Calculated results with some random noise added

wurtzite GaN (P63mc), Al_Ga-V_N pair by approximate HSE06 → (+3/+1) level measured from the valence band maximum 0.13 eV
h-BN (P63/mmc), C_B-O_N complex by approximate HSE06 → +2/+1 ionization level above the VBM 1.8 eV
beta-Ga2O3 (C2/m), N_O-V_Ga pair by approximate HSE06 (remark: N_O–v_Ga(-4) may not be converged; N_O–v_Ga can rearrange into a lower defect) → E(-3/-4) − E_VBM 3.51 eV
Hf0.5Zr0.5O2 in hafnia's polar orthorhombic form, with Hf and Zr in alternate (001) planes, complex of H at an interstitial site and a single Hf vacancy at nearest-neighbour separation by approximate HSE06 → ε(-1/-3) referenced to the valence band edge 1.4 eV
polar orthorhombic HfO2, substitutional N on the O sublattice paired with N replacing an O atom by approximate HSE06 → transition level above valence band (+1/-2) 2.41 eV
4H-SiC, Sc_Si-O_i complex by approximate HSE06 → energy of the +1/0 transition above the valence band top 0.14 eV
α-Al2O3, Ga occupying one Al site paired with an extra H atom between lattice sites at nearest-neighbour distance by approximate HSE06 (remark: some electrons of Ga_Al–H_i(-2) may be the host's own) → transition level above valence band (-1/-2) 7.56 eV
silicon, extra, interstitial C atom by approximate HSE06 → transition level above valence band (+1/0) 0.47 eV